Estimated by a model fitted to DFT

Al$_3$Sc(111)/rutile-type IrO$_2$(101) | ML-estimated r2SCAN+rVV10 (remark: this method has passed no lab check, and failed one on pairs that react) | work of separation: 4.79 J/m²
Pm-3m TmMg(110) on Pm-3m HfRu(100) | ML-estimated r2SCAN+rVV10 | work of separation: 4.05 J/m²
cubic Mo$_3$Si(100)/cubic PmPo(100) interface | ML-estimated r2SCAN+rVV10 | work of separation: 2.09 J/m²
γ′-Cu$_3$Al(100)/orthorhombic Si$_2$N$_2$O(010) interface | ML-estimated r2SCAN+rVV10 (remark: this method failed a lab check: work of separation) | work of separation: 1.98 J/m²
P4/mmm MnPt(110) on F-43m Li2AgSb(110) | ML-estimated r2SCAN+rVV10 (remark: this method failed a lab check: work of separation) | work of separation: 2.2 J/m²
cubic TmAu(110)/InSe(0001) [P6$_3$/mmc] interface | ML-estimated r2SCAN+rVV10 (remark: this method failed a lab check: work of separation) | work of separation: 1.13 J/m²
tetragonal WSi$_2$(001)/orthorhombic Ru$_5$Si$_3$(010) interface | ML-estimated r2SCAN+rVV10 | work of separation: 4.15 J/m²
hexagonal Mg(10-11)/body-centered tetragonal In(110) interface | ML-estimated r2SCAN+rVV10 | work of separation: 1.26 J/m²
Pm-3m LaPd3(100) on P4/mmm CoPt(001) | ML-estimated r2SCAN+rVV10 | work of separation: 3.95 J/m²
cubic LaPd$_3$(100)/rhombohedral Ti$_8$C$_5$(01-12) interface | ML-estimated r2SCAN+rVV10 | work of separation: 3.94 J/m²
P42/mnm TaO2(100) on R-3m Sr2NBr(10-14) | ML-estimated r2SCAN+rVV10 (remark: this method failed a lab check: work of separation) | work of separation: 0.65 J/m²
P6222 NbSi2(0001) on P63/mmc Ho(0001) | ML-estimated r2SCAN+rVV10 | work of separation: 3.28 J/m²
γ′-Cu$_3$Al(100)/cubic HfO$_2$(110) interface | ML-estimated r2SCAN+rVV10 (remark: this method failed a lab check: work of separation) | work of separation: 1.37 J/m²
α-V$_2$C(110)/tetragonal ZrO$_2$(001) interface | ML-estimated r2SCAN+rVV10 (remark: this method failed a lab check: work of separation) | work of separation: 2.72 J/m²
cubic InAs(110)/rhombohedral RbLuO$_2$(10-14) interface | ML-estimated r2SCAN+rVV10 | work of separation: 0.49 J/m²
hexagonal Pm(0001)/rhombohedral MoS$_2$(0001) interface | ML-estimated r2SCAN+rVV10 (remark: this method failed a lab check: work of separation) | work of separation: 1.66 J/m²
TiAl(101)/TiSi$_2$(010) (C54 type) | ML-estimated r2SCAN+rVV10 (remark: this method has passed no lab check, and failed one on pairs that react) | work of separation: 3.34 J/m²
fcc Pd(100)/hexagonal NiSb(0001) interface | ML-estimated r2SCAN+rVV10 | work of separation: 3.63 J/m²
monoclinic TaTe$_2$(20-1)/cubic ScPt(110) interface | ML-estimated r2SCAN+rVV10 | work of separation: 1.3 J/m²
tetragonal AuI(001)/trigonal SrZn$_2$P$_2$(0001) interface | ML-estimated r2SCAN+rVV10 | work of separation: 0.28 J/m²
Fddd TiGe2(111) on P4/mmm BaNb4O6(100) | ML-estimated r2SCAN+rVV10 | work of separation: 2.33 J/m²
P63/mmc Cr2AlC(0001) on Fd-3m Mg2GeO4(111) | ML-estimated r2SCAN+rVV10 (remark: this method failed a lab check: work of separation) | work of separation: 3.38 J/m²
Sr(111)/rutile-type IrO$_2$(101) | ML-estimated r2SCAN+rVV10 (remark: this method has passed no lab check, and failed one on pairs that react) | work of separation: 3.16 J/m²
α-B$_6$O(0001)/TiO$_2$(101) [P4$_2$/mnm] interface | ML-estimated r2SCAN+rVV10 | work of separation: 3.23 J/m²